# Surrogate-model predictions for possibly hypothetical materials

crystal; symmetry; theory; result
Sr7CaTa7O24; P-3m1; ML-r²SCAN; states at Fermi level 0.172 per eV per atom
Ra2PtPoO6; Fm-3m; ML-r²SCAN with spin–orbit coupling; valence spin splitting 0.00 meV
SrHf2O7; Aea2; ML-r²SCAN+U shifted to the HSE06 gap; Abbe number 47.7
Lu7Zr10SiN17; C2/c; ML-r²SCAN; reflectance (dip in reflectance) 13.8 %
Ca2RuAuN; P4/mmm; ML-r²SCAN; interband ε2 (1.5 eV) 16.9
Mo2O3(AsO4)2; Pnnm; ML-r²SCAN; distance to the next valence band 0.000 eV
Ta2AlFe2Ni2W; Amm2; ML-r²SCAN; sunlight absorbed by an opaque piece 42.3 %
Zr4RhGa; I422; ML-r²SCAN; unscreened plasma energy of free electrons 2.98 eV